Approximate values: calculated results with some random noise added.

Q: What is the approximate r²SCAN+rVV10 ideal work of separation for P63mc CdSe(10-10) on Pnnm FeP2(010)? A: 0.7 J m-2.
For reference, the approximate HSE06 binding energy E_b (positive means attraction) for neutral defects for Al on Ga's site next to Al on Ga's site in InGaZnO4 (P2/m, an ordered alloy) is -0.14 eV.
Approximate PBE0 | the Ge(Si)–Vac(N) center in beta-silicon nitride (P63/m) | acceptor level (−/0) above E_v | 3.51 eV
Based on approximate r²SCAN+rVV10 with HSE06 band edges, the valence-band edge of PtSe2 above that of MoSTe for MoSTe on PtSe2 (remark: this method failed a lab check: barrier for holes) is estimated at -1.0 eV.
The approximate HSE06 + spin-orbit coupling functional places the valence-band edge of GaAs above that of Al0.5Ga0.5As for a GaAs/AlxGa1−xAs (x = 0.5) heterostructure on a (001) GaAs substrate at 0.6 eV.
